compound  functional  remark  result
amorphous Sb67La33 oxide  ML-DFT-r2SCAN  a learned potential made the glass  predicted band gap (tail states included) 2.95 eV
amorphous Al0.7Ta0.3OxNy (N/(N+O) = 0.11)  ML-DFT-r2SCAN  a learned potential made the glass  predicted band gap (tail states included) 3.26 eV
amorphous Ge0.52Sc0.27Y0.21OxNy (N/(N+O) = 0.2)  ML-DFT-r2SCAN  a learned potential made the glass  predicted band gap (tail states included) 3.18 eV
amorphous Ge15S51Sb16Si18  ML-DFT-HSE06  a learned potential made the glass  predicted bandgap without tail states 2.31 eV
amorphous S87Sc13 oxide  ML-DFT-r2SCAN  a learned potential made the glass  predicted band gap (tail states included) 4.04 eV
amorphous SiO2-SrO-Ta2O5 (29.4 mol% SrO and 13 mol% Ta2O5, balance SiO2)  ML-DFT-r2SCAN  a learned potential made the glass  predicted band gap (tail states included) 4.05 eV
amorphous Sb42Si17Te41  ML-r²SCAN+D3  a learned potential made the glass  predicted bandgap without tail states 1.03 eV
amorphous As7S84Sb6Si3  ML-r²SCAN+D3  a learned potential made the glass  predicted bandgap without tail states 2.09 eV